{"compound": "hexagonal SnHfYC", "space_group": "P6₃mc, #186", "method": "ML-r2SCAN", "modulus of rigidity [GPa]": 77}
{"compound": "Y2ScAg", "space_group": "P4/mmm", "method": "ML-r2SCAN", "modulus of rigidity [GPa]": 28}
{"compound": "orthorhombic InZnPS", "space_group": "Pmn2₁, #31", "method": "ML-r2SCAN", "modulus of rigidity [GPa]": 34}
{"compound": "hexagonal Bi₃AuHf₅", "space_group": "P6₃/mcm, #193", "method": "ML-r2SCAN", "modulus of rigidity [GPa]": 55}
{"compound": "tetragonal V₂ZnO₆", "space_group": "P4₂/mnm, #136", "method": "ML-r²SCAN+rVV10", "modulus of rigidity [GPa]": 80}
{"compound": "monoclinic Rb₂Zn(SeO₄)₂·6H₂O", "space_group": "P2₁/c, #14", "method": "ML-r2SCAN", "modulus of rigidity [GPa]": 10}
{"compound": "tetragonal Al₂CuPd₂IrTi₂", "space_group": "P-4m2, #115", "method": "ML-r2SCAN", "modulus of rigidity [GPa]": 44}
{"compound": "monoclinic GeHf₄As₃S", "space_group": "C2/m, #12", "method": "ML-PBEsol", "modulus of rigidity [GPa]": 72}